# Neural-network predictions for real and hypothetical materials (not simulated directly)

Within ML-r2SCAN, hexagonal La$_{4}$In$_{2}$Ga$_{2}$Rh$_{3}$ [P-6] is found to have a formation energy from the elements of -0.80 eV per atom.
Pm-3m HoTl(110) on P63/mmc SrCuAs(11-20) was studied in ML-r2SCAN+rVV10 with HSE06 band edges (remark: this method failed a lab check; 4f levels left out), where its electron Schottky barrier equals 0.36 eV.
Within ML-r2SCAN+rVV10, amorphous Si$_{0.83}$B$_{0.08}$Ti$_{0.04}$Al$_{0.05}$O$_{1.01}$N$_{0.62}$ (remark: a learned potential made the glass) is found to have a Young's modulus of elasticity of 127 GPa.
the rhombohedral V$_{2}$AuC(0001) surface [R-3m] was studied in ML-r2SCAN, where its surface energy σ equals 1.14 J/m2.
Ba10In9Bi6Au5 [Cm] was studied in ML-HSE06, where its estimated energy band gap equals 0.00 eV.
Within ML-r2SCAN with HSE06's shift, amorphous La$_{2}$O$_{3}$–Al$_{2}$O$_{3}$–HfO$_{2}$ (65.5 mol% La$_{2}$O$_{3}$, 11.5 mol% Al$_{2}$O$_{3}$, 23 mol% HfO$_{2}$) (remark: a learned potential made the glass; this method failed a lab check) is found to have an estimated Tauc gap energy E$_{T}$ of 5.19 eV.
Within ML-r2SCAN, monoclinic HfTiAg$_{2}$Sn$_{2}$ [Cm] is found to have an incompressibility of 103 GPa.
Ru(0001) on YF3(111) (β-YF3 structure) was studied in ML-r2SCAN+rVV10 with HSE06 band edges, where its electron Schottky barrier equals 4.17 eV.
Within ML-r2SCAN, orthorhombic LaPSe [Pnma] is found to have a formation energy from the elements of -1.79 eV per atom.
Within ML-HSE06 + spin-orbit coupling, the AlP$_{0.8125}$As$_{0.1875}$/Al$_{0.25}$Ga$_{0.75}$P$_{0.6875}$Sb$_{0.3125}$ interface, pseudomorphic on Si(110) (remark: this method failed a lab check) is found to have a CBO (second layer − the first layer) of 0.16 eV.
Within ML-r2SCAN+rVV10, Tl2MnSnBr6 [P4/mmm] is found to have an estimated energy band gap of 1.35 eV.
O vacancy hopping in orthorhombic GdCu$_{3}$O$_{3}$ [P222$_{1}$] (ion charge: -2, path: the easiest) was studied in ML-r2SCAN on a learned potential's paths, where its E$_{m}$ equals 0.69 eV.
a NbPt$_{2}$ contact on GaAs(100) was studied in ML-r2SCAN, where its specific interfacial energy equals 1.09 J/m2.
the tetragonal Dy$_{8}$Sn$_{9}$Pd$_{3}$(110) surface [I4/mcm] was studied in ML-r2SCAN, where its surface energy σ equals 1.08 J/m2.
Within ML-r2SCAN+rVV10 with HSE06 band edges, monoclinic As$_{2}$Te$_{3}$(001) deposited on hexagonal ZnO(0001)A, lattice match 2 is found to have a VBO (film − the substrate) of 1.91 eV.
monolayer h-BN on Pd(100) was studied in ML-r2SCAN+rVV10 with HSE06 band edges (remark: this method failed a lab check), where its electron Schottky barrier equals 2.88 eV.